Estimated by a model fitted to DFT

Compound, Symmetry, Case, Theory, Remark, Result
4H-SiC, P63mc, interstitial Na atom adjacent to interstitial F, surrogate HSE06, shallow levels aren't counted, "+2/0 level, VBM-referenced 0.57 eV"
monoclinic HfO2, P21/c, Co interstitial paired with a Li_i interstitial, estimated HSE06, shallow levels aren't counted, thermodynamic +1/0 level above the valence band 4.71 eV